Q: What does an ML model of a learned potential give for a-AlSiYON (24.5 at.% Al, 14.1 at.% Si, 2.9 at.% Y, 36.9 at.% O and 21.6 at.% N)?
A: The ρ is 3.10 g/cc.

Task: estimate the ML model of a learned potential result for amorphous niobium strontium silicon oxide (Sr/(Nb+Sr+Si) = 0.31, Si/(Nb+Sr+Si) = 0.3).
Answer: ρ 4.17 g/cc

Task: estimate the ML model of a learned potential result for a-Ge–Si–Te–Se (32 at.% Ge, 7 at.% Si, 32 at.% Te and 29 at.% Se).
Answer: ρ 4.64 g/cc

Task: estimate the ML model of a learned potential result for amorphous Ge33Sb6Te61.
Answer: ρ 5.54 g/cc